Neural-network predictions for materials that may not exist (not simulated directly)

With ML-HSE, we obtain for Br6 Ge10 H14 N4 Sn1 (P-1) a predicted VBM–CBM gap of 2.7 eV.
Calculations on Cu3Au(111)/single-layer SnO with ML-r²SCAN+rVV10 yield a work per unit area to rigidly separate the interface of 1.2 J/m2.
Calculations on In4 N7 O1 Zr12 (P3) with ML-r²SCAN yield a plasma frequency ωp of 2.5 eV.
With ML-r²SCAN, we obtain for Al7 Hf6 P1 Ru1 W1 (Amm2) a modulus of rigidity of 93 GPa.
With ML-r²SCAN, we obtain for Cd2UO5 (C2/c) a me* of 30 mₑ.
With ML-r²SCAN+rVV10 with HSE06 band edges, we obtain for Rh(001) on HfGeO4(001) (scheelite structure) an Ec − EF at the interface of 2.4 eV.
Calculations on the In0.6875Al0.3125As0.375P0.625/InSb heterojunction on In0.8125Al0.1875Sb(001) with ML-HSE06 + SOC (remark: this method failed a lab check) yield a conduction-band edge of InSb above that of In0.6875Al0.3125As0.375P0.625 of 0.3 eV.
Calculations on O vacancy hopping in O4 Sb1 Sc1 (P2/c) (ion charge: -2, path: the easiest) with ML-r²SCAN on a learned potential's paths yield a migration energy of 1.2 eV.
Calculations on SiO2(101) (I-42d) with a SrTl(110) (Pm-3m) overlayer with ML-r²SCAN+rVV10 (remark: this method failed a lab check) yield a work of separation of 2.5 J/m2.
With ML-r²SCAN with HSE06 band edges, we obtain for a Sn-on-Zn antisite defect in O3 Sn1 Zn1 (R-3c) (remark: further charges may be stable) a (0/+) level relative to the valence band maximum of 3.2 eV.
With ML-r²SCAN+rVV10, we obtain for C10H15PaN4OSAg (P-1) an effective mass of a hole (m*h) of 9 mₑ.
Calculations on Al1 Cr2 F9 (P321) with ML-r²SCAN yield an εs of 5.1.
Calculations on the interface between Pt(001) and MoO3(100) (molybdite type) with ML-r²SCAN+rVV10 with HSE06 band edges yield an Ec − EF at the interface of 0.4 eV.
With ML-r²SCAN+rVV10 with HSE06 band edges, we obtain for Sr replacing Ag in Ag2 Cd1 Si1 Te4 (I-42m) (remark: further charges may be stable) a (0/+) level relative to the valence band maximum of 1.1 eV.
Calculations on the β-Ga2O3/β-AlGaO3 heterojunction on β-AlIn0.25Ga0.75O3(001) with an ML model of a dielectric-dependent hybrid + SOC (remark: this method failed a lab check) yield a conduction-band edge of β-AlGaO3 above that of β-Ga2O3 of 0.9 eV.
With ML-r²SCAN, we obtain for Gd1 Nb4 Ni8 O24 Ta3 (P4bm) an E_f of -2.3 eV/atom.
With ML-r²SCAN+rVV10, we obtain for the K_Sr + Sr_K antisite pair in Ca1 K1 Sr1 Te4 Y1 (Imma) (charge: 0) a total energy change on exchanging the positions of two nearby atoms of 0.2 eV.
Calculations on Ba3 F2 O5 Y2 (I4/mmm) with ML-r²SCAN, without spin-orbit coupling, over all directions yield a me* of 0.6 mₑ.
Calculations on ZrTiOxNy glass (Zr:Ti = 53:47, O:N = 77:23) with ML-r²SCAN+rVV10 (remark: a learned potential made the glass) yield a density (d) of 5.0 g/cm3.
Calculations on the a-Y0.9B0.1O1.5/Si insulator-semiconductor interface with ML-r²SCAN with hybrid band edges (remark: a learned potential made the glass; this method failed a lab check) yield a conduction band offset (Y0.9B0.1O1.5 relative to Si) of 1.8 eV.
With ML-r²SCAN and r²SCAN+rVV10, we obtain for Cs1 Hg1 Te1 (C2/m) an εs of 11.
With ML-r²SCAN, we obtain for a (01-13)-oriented Cr2 Mg1 O8 Sr1 surface (P-3m1) an ionization potential (IP) of 7.6 eV.
Calculations on Al2 Li2 S3 Se1 (C2) with ML-r²SCAN yield a me* of 0.4 mₑ.
With ML-HSE, we obtain for an O vacancy in Gd2 O2 S1 (P-3m1) (remark: further charges may be stable) a (-/0) level relative to the valence band maximum of 3.9 eV.